These calculated values have been blurred a little, so none is exact

approximate HSE06 gives the nearest-neighbour pair of a vacant O site and the As-on-Si substitution in alpha-quartz SiO2 a reaction energy gain for As_Si(0) + v_O(0) → As_Si–v_O(0) of 2.19 eV.
approximate HSE06 gives Na on Mg's site next to a vacancy of O in MgO (Fm-3m) a binding energy (positive if they attract) (Na_Mg(-1) + v_O(0) → Na_Mg–v_O(-1)) of -0.08 eV.
approximate HSE06 gives one In atom in place of a host Si atom in the first coordination shell of a single B atom replacing Si in Si-I a charge-conserving binding energy for B_Si(-1) + In_Si(0) + h⁺ → B_Si–In_Si(0) of 0.56 eV.
approximate HSE06 predicts that C on Si's site next to Ga on Si's site in SiGe, ordered as zinc blende (the real alloy is random) (remark: C_Si–Ga_Si(-1) can rearrange into a lower defect; C_Si(0) can rearrange into a lower defect) has a pair binding energy at total charge -1 of 0.04 eV.